Estimated by a model fitted to DFT

Crystal	System	Method	Remark	Result
ferroelectric orthorhombic HfO2	barium–carbon defect pair (Ba_Hf–C_i)	ML-estimated DFT-HSE06	shallow levels aren't counted	transition level above valence band (+2/-2) 3.52 eV
4H-SiC	magnesium–phosphorus defect pair (Mg_C–P_C)	ML-estimated DFT-HSE06	shallow levels aren't counted	transition level above valence band (+3/+2) 0.24 eV